Estimated by a model fitted to DFT

crystal  symmetry  system  method  remark  result
tetragonal ZrSiO4  #141  Na at the Zr position neighboring P at the Zr position  estimated hybrid DFT (HSE06)  shallow levels aren't counted  E(2+/+) - E_VBM 0.14 eV
HfO2  Pca21  vacancy of Hf next to a vacancy of Hf  ML-hybrid DFT (HSE06)  -  binding energy of the complex (positive = bound) for V_Hf^4- + V_Hf^4- → (V_Hf–V_Hf)^8- -1.44 eV
beta-Si3N4  #176  Na at the Si position neighboring an interstitial C atom  estimated hybrid DFT (HSE06)  -  binding energy of the complex (positive = bound) for Na_Si^3- + C_i^0 → (Na_Si–C_i)^3- 1.05 eV
hexagonal GaN  -  Fe at the Ga position neighboring an interstitial vanadium atom  estimated hybrid DFT (HSE06)  -  binding energy of the complex (positive = bound) for Fe_Ga^0 + vanadium_i^3+ → (Fe_Ga–vanadium_i)^3+ 0.18 eV
Y2O3  Ia-3  Hf migration by the interstitial mechanism, bixbyite, charge +4  ML-DFT (r2SCAN)  -  migration barrier 2.07 eV
rutile TiO2  #136  La at the Ti position neighboring Te at the O position  ML-estimated hybrid DFT (HSE06)  -  binding energy of the complex (positive = bound) for La_Ti^- + Te_O^0 → (La_Ti–Te_O)^- 0.11 eV
rutile SnO2  -  interstitial Fe atom neighboring an interstitial H atom  ML-hybrid DFT (HSE06)  -  binding energy of the complex (positive = bound) for Fermi energy at mid-gap -0.53 eV
wurtzite ZnO  -  interstitial K atom neighboring an interstitial Ni atom  ML-hybrid DFT (HSE06)  -  binding energy of the complex (positive = bound) for Fermi energy at the valence band edge -0.87 eV
GaSb-I  -  Be at the Ga position neighboring Fe at the Ga position  ML-estimated hybrid DFT (HSE06)  shallow levels aren't counted  E_CBM - E(-/2-) 0.62 eV
alpha-Al2O3  R-3c  B on Al's site next to Y on Al's site  surrogate hybrid DFT (HSE06)  -  binding energy of the complex (positive = bound) for B_Al^+ + Y_Al^+ → (B_Al–Y_Al)^2+ 0.56 eV
diamond cubic Si  -  substitutional Bi dopant neighboring an interstitial Cr atom  ML-estimated hybrid DFT (HSE06)  -  binding energy of the complex (positive = bound) for Fermi energy at the valence band edge -0.31 eV
m-ZrO2  -  Mg at the Zr position neighboring Nb at the Zr position  ML-predicted hybrid DFT (HSE06)  shallow levels aren't counted  E(-/2-) - E_VBM 4.24 eV
cubic Sc2O3  #206  Al at the Sc position neighboring K at the Sc position  surrogate hybrid DFT (HSE06)  -  binding energy of the complex (positive = bound) for neutral defects 1.25 eV
diamond (C)  -  substitutional B dopant neighboring an interstitial N atom  surrogate hybrid DFT (HSE06)  -  binding energy of the complex (positive = bound) for B_C^- + N_i^0 → (B_C–N_i)^- 0.28 eV
rocksalt MgO  -  Nb at the Mg position neighboring Zr at the Mg position  ML-hybrid DFT (HSE06)  -  binding energy of the complex (positive = bound) for Fermi energy at the conduction band edge 1.01 eV
Ge  Fd-3m  Se migration by the interstitial mechanism, diamond-cubic, charge +2  ML-estimated hybrid DFT (HSE06)  -  migration barrier 1.32 eV
SiGe  F-43m  Ni migration by the interstitial mechanism, ordered zinc-blende, charge 0  ML-estimated DFT (r2SCAN)  -  migration barrier 0.5 eV
HfZrO4  Pc  Y on Zr's site next to interstitial N, an ordered alloy  ML-predicted hybrid DFT (HSE06)  -  binding energy of the complex (positive = bound) for neutral defects 2.33 eV
zincblende ZnTe  #216  In_i diffusion, q = +3  estimated hybrid DFT (HSE06)  -  migration barrier 1.15 eV
wurtzite AlN  P63mc  Mn on Al's site next to W on Al's site  surrogate hybrid DFT (HSE06)  -  binding energy of the complex (positive = bound) for neutral defects 2.45 eV
beta-Ga2O3  -  Cd at the Ga position neighboring Sn at the Ga position  ML-predicted hybrid DFT (HSE06)  shallow levels aren't counted  E(2+/+) - E_VBM 0.24 eV
bixbyite In2O3  -  Ca at the In position neighboring an In vacancy  estimated hybrid DFT (HSE06)  shallow levels aren't counted  E(2+/+) - E_VBM 0.38 eV
cubic GaAs  -  Se at the As position neighboring an As vacancy  ML-predicted hybrid DFT (HSE06)  -  binding energy of the complex (positive = bound) for Se_As^+ + V_As^+ → (Se_As–V_As)^2+ -0.04 eV
wurtzite BeO  #186  Nb at the Be position neighboring an interstitial H atom  surrogate hybrid DFT (HSE06)  shallow levels aren't counted  E(3+/2+) - E_VBM 2.41 eV
bulk 2H-MoS2  #194  O_i diffusion, q = -2  estimated DFT (r2SCAN)  -  migration barrier 1.54 eV
ordered crystalline ZnGaInO4  #10  As_i diffusion, q = +5  ML-hybrid DFT (HSE06)  -  migration barrier 2.03 eV
tetragonal TiSrO3  #140  Al at the Sr position neighboring Sn at the Sr position  surrogate hybrid DFT (HSE06)  shallow levels aren't counted  E(3+/+) - E_VBM 2.61 eV
fluorite CaF2  -  Si at the F position neighboring an interstitial Mn atom  ML-predicted hybrid DFT (HSE06)  shallow levels aren't counted  E_CBM - E(0/-) 2.84 eV
rhombohedral LaAlO3  R-3c  C on La's site next to Ca on Al's site  surrogate hybrid DFT (HSE06)  -  binding energy of the complex (positive = bound) for C_La^+ + Ca_Al^+ → (C_La–Ca_Al)^2+ 1.63 eV
h-BN  #194  Ag at the B position neighboring Si at the B position  ML-estimated hybrid DFT (HSE06)  -  binding energy of the complex (positive = bound) for neutral defects 3.3 eV
rutile GeO2  #136  Hf at the Ge position neighboring W at the Ge position  surrogate hybrid DFT (HSE06)  shallow levels aren't counted  E_CBM - E(+/0) 0.5 eV
alpha-SnO  P4/nmm  Hf on Sn's site next to Re on Sn's site  ML-predicted hybrid DFT (HSE06)  -  binding energy of the complex (positive = bound) for Hf_Sn^0 + Re_Sn^+ → (Hf_Sn–Re_Sn)^+ 0.15 eV